Within ML-r²SCAN+rVV10, a Sb (0001) coating on ZnAl2O4 (001) (spinel structure) is found to have an interfacial separation of 2.97 Å.

a CuPd (110) coating on SrMoO4 (112) (scheelite structure) was studied in ML-r²SCAN+rVV10, where its interfacial separation equals 1.56 Å.

a Cu (111) coating on YSi (111) (CrB structure) was studied in ML-r²SCAN+rVV10, where its interfacial separation equals 1.93 Å.

a Mo (110) coating on CaSnO3 (001) (orthorhombic perovskite structure) was studied in ML-r²SCAN+rVV10, where its interfacial separation equals 1.21 Å.

Within ML-r²SCAN+rVV10, a Sb (0001) coating on LaScO3 (001) (orthorhombic perovskite structure) is found to have an interfacial separation of 2.67 Å.

an Ir (001) coating on Mo-terminated Mo2B (001) (CuAl2 structure) was studied in ML-r²SCAN+rVV10, where its interfacial separation equals 2.12 Å.

CoAl(110) on TaN-ended TaN(11−21) (ε-TaN structure) was studied in ML-r²SCAN+rVV10, where its interfacial separation equals 1.99 Å.

Within ML-r²SCAN+rVV10, a CuPd (110) coating on Si3N4 (10−10) (β-silicon nitride structure) is found to have an interfacial separation of 1.81 Å.

Ta(110) on LaAlO3(10−14) (rhombohedral perovskite structure) was studied in ML-r²SCAN+rVV10, where its interfacial separation equals 1.56 Å.

Within ML-r²SCAN+rVV10, a Tl (0001) coating on ZnF2 (100) (rutile structure) is found to have an interfacial separation of 2.59 Å.

Within ML-r²SCAN+rVV10, a RuAl (110) coating on CaMoO4 (001) (scheelite structure) is found to have an interfacial separation of 1.68 Å.

Within ML-r²SCAN+rVV10, a CuAu (101) coating on ThO2 (111) (fluorite structure) is found to have an interfacial separation of 2.28 Å.

Within ML-r²SCAN+rVV10, a Li (110) coating on VSi-terminated V3Si (001) (A15 structure) is found to have an interfacial separation of 2.03 Å.

Within ML-r²SCAN+rVV10, Ni(111) on Ta2C(01−11) (anti-CdI2 structure) is found to have an interfacial separation of 2.00 Å.

Within ML-r²SCAN+rVV10, a CuAu (101) coating on ZnTiO3 (10−14) (ilmenite structure) is found to have an interfacial separation of 1.67 Å.

Within ML-r²SCAN+rVV10, Cu(111) on NaF(001) (rock salt structure) is found to have an interfacial separation of 2.70 Å.